Learned estimates of DFT results (not first-principles results).

Crystal & Symmetry & System & Theory & Remark & Result \\
\hline
LiGa (100) [Fd-3m]/K2Pt (110) [Fm-3m] stack & - & - & ML-r²SCAN+rVV10 & this method failed a lab check & interfacial work of separation 1.1 J m-2 \\
SrPS3 & P2_1/c, No. 14 & substitutional C impurity at the P site, in the growth environment that most promotes this defect & ML-r²SCAN+rVV10 with HSE06 band edges & further charges may be stable & formation energy ΔE_f with the Fermi level at the center of the bandgap 1.3 eV \\
TaIr2 & P6_3/mmc, No. 194 & (10-10) surface & ML-r²SCAN & - & vacuum work function 4.7 eV \\
amorphous 64.6SiO2-24.2La2O3-11.2TiO2 (mol%) & - & - & ML-r²SCAN & a learned potential made the glass & static dielectric constant 13 \\